# Properties predicted by machine learning for real and hypothetical materials

[ML-r²SCAN] LaPdSn4 (Cmcm), Sn–Pd antisite pair, charge: 0: formation energy of a close antisite pair = 1.18 eV
[ML-r²SCAN] Fe3Pd2Pt (Pmmm), Fe–Pt antisite pair, charge: 0: formation energy of a close antisite pair = 0.29 eV
[ML-r²SCAN] In4As3N (P-43m), As and In on each other's sites, charge: 0: formation energy of a close antisite pair = 2.38 eV
[ML-r²SCAN] V2MoC3 (C2/m), V–C antisite pair, charge: 0: formation energy of a close antisite pair = 6.35 eV
[ML-r²SCAN] Co2Cu (P-3m1), Cu–Co antisite pair, charge: 0: formation energy of a close antisite pair = -0.04 eV
[ML-r²SCAN] Li2Pt3P (R-3m), P and Pt on each other's sites, charge: 0: formation energy of a close antisite pair = 2.19 eV
[ML-r²SCAN+rVV10] Ba3Al2As4 (C2/c), Al and Ba on each other's sites, charge: 0: formation energy of a close antisite pair = 3.33 eV
[ML-r²SCAN] CaSi2O5 (P-1), Ca–Si antisite pair, charge: 0: formation energy of a close antisite pair = 5.34 eV